# Approximate values from a learned model for known or invented materials

| crystal | space group | case | method | remark | result |
|---|---|---|---|---|---|
| Cu2CdSnSe3S | Cm, No. 8 | N_i | an ML model of the study of a defect (r²SCAN, against HSE06's band edges) | further charges may be stable | defect formation energy at mid-gap under the most favorable growth conditions 3.8 eV |
| BaSnGeO5 | C2/c | Mn on Sn's site | an ML model of the study of a defect (r²SCAN, against HSE06's band edges, with one trapped carrier's self-interaction removed) | further charges may be stable | defect formation energy at mid-gap under the most favorable growth conditions 0.8 eV |
| NaCuZrS3 | Pnma, No. 62 | Ti_Cu, growth conditions most conducive to defect formation | ML-r²SCAN with HSE06 band edges | further charges may be stable | E_form (E_F at midgap) 1.0 eV |
| bismuth diselenide | C2/m, No. 12 | N_Se, growth conditions most conducive to defect formation | ML-r²SCAN+rVV10 with HSE06 band edges | further charges may be stable | E_form (E_F at midgap) 3.6 eV |
| monocalcium gallate | Pna2_1, No. 33 | Si_Ga, growth conditions most conducive to defect formation | ML-r²SCAN with HSE06 band edges | further charges may be stable | E_form (E_F at midgap) -1.0 eV |
| ordered In1.5Al0.5O3 | R-3, No. 148 | Na_i | an ML model of the study of a defect (r²SCAN, against HSE06's band edges) | further charges may be stable | defect formation energy at mid-gap under the most favorable growth conditions 1.2 eV |
| LiMnS3 | P2_1/c, No. 14 | V_S, growth conditions most conducive to defect formation | ML-r²SCAN with HSE06 band edges | further charges may be stable | E_form (E_F at midgap) 0.6 eV |
| Ba11Li7In9Se5S21 | C2/m | S vacancy, in the growth that favours it most | ML-r²SCAN with HSE06 band edges | further charges may be stable | E_form (E_F at midgap) 1.0 eV |